ML-r2SCAN+rVV10 gives Y$_{7}$RhI$_{12}$ in #148 an electron density-of-states effective mass of 4.3 m_e.

ML-r2SCAN+rVV10 gives ScGeS$_{3}$ in #14 an electron density-of-states effective mass of 2.8 m_e.

ML-r2SCAN+rVV10 predicts that RbGeHgTe$_{3}$ in #63 has an electron density-of-states effective mass of 0.61 m_e.

ML-r²SCAN predicts that CaZn2(AsO4)2 in P-1 has an electron density-of-states effective mass of 0.43 m_e.

ML-r2SCAN+U gives Sb$_{2}$MgLaO$_{6}$ in #146 an electron density-of-states effective mass of 2.26 m_e.

ML-r²SCAN predicts that AgNiSbS$_{3}$ in #19 has an electron density-of-states effective mass of 1.82 m_e.

ML-r2SCAN+U gives Gd$_{3}$MoO$_{7}$ in #62 an electron density-of-states effective mass of 3.2 m_e.

ML-r²SCAN predicts that Sc3BS6 in Cmc21 has an electron density-of-states effective mass of 2.03 m_e.

ML-r2SCAN+rVV10 predicts that Tl$_{2}$GeSiSe$_{4}$ in #121 has an electron density-of-states effective mass of 0.53 m_e.

ML-r2SCAN+rVV10 predicts that MgInAlSe$_{4}$ in #82 has an electron density-of-states effective mass of 0.235 m_e.

ML-r²SCAN gives Sr$_{4}$Lu$_{2}$Zn$_{2}$Cr$_{2}$Ru$_{2}$O$_{17}$ in #2 an electron density-of-states effective mass of 6.0 m_e.

ML-r2SCAN+U gives magnesium tungstate in #65 an electron density-of-states effective mass of 1.48 m_e.